Machine-learned estimates follow: all values approximate what the named method would give, and none is a calculation or measurement. Some random noise has been added.

The ML-predicted HSE06 prediction for the neutral-pair binding energy (positive when the pair is more stable than its separate neutral parts) of the first-neighbour pair formed by the Sn-on-Si substitution and substitutional Ca on the Si site in SiGe, ordered as zinc blende (the real alloy is random) is 0.2 eV.
For the nearest-neighbour configuration of the Nb-on-Si substitution and a single H interstitial in Si (remark: all defects neutral), we find the ML-predicted HSE06 defect-defect binding energy to be about 1.59 eV.
At the ML-predicted HSE06 level, the pair binding energy for the nearest-neighbour pair of a single Zn interstitial and S on a host lattice site in Ge (Fd-3m) (remark: all defects neutral) is about 2.3 eV.
For one Al atom in an interstitial position directly beside the Mo-on-Si substitution in Si, the ML-predicted HSE06 neutral-pair binding energy (positive when the pair is more stable than its separate neutral parts) is about 2.64 eV.
[ML-predicted HSE06] The complex binding energy (sum of the two neutral formation energies minus that of the neutral pair) for the Cl-on-Ge substitution adjacent to Cu on the Ge sublattice in Ge is about 2.0 eV.
This section concerns the first-neighbour pair formed by substitutional vanadium on the Si site and an interstitial Ag atom in SiGe, whose pair binding energy (energy of the isolated neutral defects minus that of the neutral pair) in ML-predicted HSE06 is 1.83 eV.
